{"formula": "rhombohedral HfNa2Se3", "sg": "R-3, no. 148", "xc": "ML-r2SCAN+rVV10", "modulus of rigidity [GPa]": 26.8}
{"formula": "tetragonal Pd2AgTe6", "sg": "P4/mbm, no. 127", "xc": "ML-r2SCAN+rVV10", "modulus of rigidity [GPa]": 21.0}
{"formula": "amorphous Si0.47K0.29Sc0.24OxNy (N/(N+O) = 0.28)", "xc": "ML-r2SCAN meta-GGA", "remark": "a learned potential made the glass", "low-frequency dielectric constant": 9.4}
{"formula": "PtMo", "sg": "P-31m", "case": "(10-12) surface", "xc": "ML-r2SCAN meta-GGA", "electron work function [eV]": 4.70}
{"formula": "amorphous Ni54Co30Ta16", "xc": "ML-r2SCAN meta-GGA", "remark": "a learned potential made the glass", "formation energy relative to the pure elements [eV per atom]": -0.01}
{"formula": "Cu3NiO(PO4)2", "sg": "P21/c", "case": "Cu and Ni on each other's sites, charge: 0", "xc": "ML-r2SCAN+U", "antisite pair formation energy (nearby sites) [eV]": 0.59}
{"formula": "triclinic Al3CuSe5", "sg": "P1, no. 1", "xc": "ML-r2SCAN+rVV10", "electron effective mass m* [m_0]": 0.234}
{"formula": "In0.3125Al0.375Ga0.3125As0.4375P0.5625/AlAsP (12.5% P) interface on a (001) GaAs substrate", "xc": "ML-HSE06 + spin-orbit coupling", "remark": "this method failed a lab check", "ΔEc (AlAs0.875P0.125 relative to In0.3125Al0.375Ga0.3125As0.4375P0.5625) [eV]": -0.21}
{"formula": "MgGeAs2", "sg": "I-42d", "case": "Mg migration by the interstitial mechanism, charge: 2, path: the easiest", "xc": "ML-HSE06 on a learned potential's paths", "E_mig [eV]": 0.45}
{"formula": "tetragonal Zn3La", "sg": "I4/mmm, no. 139", "xc": "ML-r2SCAN meta-GGA", "estimated bandgap [eV]": 0.00}
{"formula": "amorphous As36Se25Sb24S15", "xc": "ML-r2SCAN with HSE06's shift", "remark": "a learned potential made the glass; this method failed a lab check", "estimated optical band gap (Tauc) [eV]": 1.08}
{"formula": "monoclinic ordered K0.5Na0.5CeSe2", "sg": "P2/m, no. 10", "case": "selenium monovacancy, at the allowed chemical potentials that minimize its formation energy", "xc": "ML-r2SCAN+rVV10 with HSE06 band edges", "remark": "further charges may be stable", "E_form (EF at midgap) [eV]": 1.02}